{"compound": "Cu2O4Si (110) surface", "space_group": "I4_1/a", "method": "ML-r²SCAN", "surface energy σ [J/m^2]": 1.2}
{"compound": "Lu4Se12Th3", "space_group": "P-1", "method": "ML-r²SCAN", "effective mass (holes) [m₀]": 1.2}
{"compound": "C18H12N2O2", "space_group": "P-1", "method": "ML-r²SCAN", "E_f [eV per atom]": -0.1}
{"compound": "CH2O2·HF", "space_group": "Pnma", "system": "(101) surface", "method": "ML-r²SCAN+rVV10", "surface energy σ [J/m^2]": 0.2}
{"compound": "BiPTe3", "space_group": "R3m", "method": "ML-r²SCAN+rVV10", "predicted energy gap [eV]": 0.4}
{"compound": "O12ReY6 (2-1-13) surface", "space_group": "R-3", "method": "ML-r²SCAN", "E_vac − E_VBM [eV]": 3.9}
{"compound": "La2N6RbTi3", "space_group": "P6_3/mmc", "method": "ML-r²SCAN", "E_f [eV per atom]": -1.5}
{"compound": "Sc2PdZn3", "space_group": "Fmmm", "method": "ML-r²SCAN", "plasma frequency [eV]": 4.5}
{"compound": "MoNi6Ru", "space_group": "Fmmm", "method": "ML-r²SCAN", "plasma frequency [eV]": 3.4}
{"compound": "amorphous nickel-germanium-arsenic-sulfur (31 at.% Ni, 4 at.% Ge, 47 at.% As and 18 at.% S)", "method": "ML-r²SCAN+D3", "remark": "a learned potential made the glass", "energy of formation (E_form) [eV per atom]": -0.6}
{"compound": "amorphous Mo86Si14 oxide", "method": "ML-r²SCAN+rVV10", "remark": "a learned potential made the glass", "tensile modulus [GPa]": 42}
{"compound": "Ba3O16Sr3Ta2W2", "space_group": "P-1", "method": "ML-r²SCAN+U and HSE06", "low-frequency dielectric constant": 34}